Machine-learning estimates, not calculations

Crystal; System; Functional; Energy barrier for diffusion (excluding formation) [eV]
garnet Y3Al5O12; interstitial W with charge +6; ML-predicted r2SCAN; 1.83